Estimates, from a fitted model

# ML-estimated band gap energy [eV]; ML-estimated high-frequency dielectric constant; ML-estimated thermal conductivity [W/(cm K)]; ML-estimated bulk modulus K [GPa]; ML-estimated Debye temperature [K]
As2BaNb2O11 3.37 3.8 0.021 54 383
Ti0.9Si0.1O2 3.29 5.4 0.039 190 651
Mg0.04Cd0.96S [#216] 2.53 5.1 0.079 61 216
Ga2Ba3As4 1.05 10 0.012 41 225
Cu2Al2CaSb2As2 0.52 14 0.060 64 259
Ba0.1Be0.9S [Fm-3m] 3.85 5.0 0.071 79 511
FeMnSeO 1.80 6.6 0.032 65 256
Ga4Sm6S15 2.51 6.5 0.014 72 298
Cs0.1Rb1.9SnAu2Se4 2.16 5.6 0.0048 15 121
C8H6O2 2.40 3.3 0.045 11 301
Cu0.93Cd2.15In0.93Se3.4S0.6 [#216] 1.20 6.9 0.018 53 201
PdLi2S2 1.50 6.6 0.030 51 300
Ag1.2765Cu0.5735Zn1.1SnS4.1 [#82] 1.56 6.7 0.011 60 256
Ca2MnPtO6 1.37 6.5 0.036 170 478
Pd2Nd2O7 1.35 7.0 0.047 180 445
SrGa2Se4 2.93 5.7 0.014 35 223
Ba2CuCl2O2 [I4/mmm] 2.07 4.4 0.026 56 262
Be0.16Hg0.84S 1.26 7.8 0.0070 61 178
Ca10Se19 1.97 6.6 0.021 51 267
As1.7I0.3O3 3.49 4.0 0.021 28 254
Tl0.8In0.65Si0.35Se2 1.97 7.1 0.0040 24 146
Y0.12Ga1.88O3 5.07 3.7 0.057 190 564
CeCu0.9Ni0.1O2 2.50 4.8 0.028 110 316
Na0.3Li0.7ScTe4O10 3.97 4.2 0.011 42 292
Sn3Rb3ClF8 4.13 2.6 0.008 17 171
CuH2Pb6S20Te4 1.35 8 0.0066 26 169
Na2BaSiSe4 3.30 4.6 0.010 30 207
BeMnSe2 2.85 5.8 0.063 64 281
HgCl0.02Br0.98 [I4/mmm] 2.70 5.0 0.0048 16 105
Zn0.95Ga0.05P0.04Se0.96 2.48 6.2 0.062 63 277
Zn0.95Mn0.05PdTeO6 2.02 5.6 0.061 150 403
Tl4Ta2Te11 0.48 13 0.009 21 116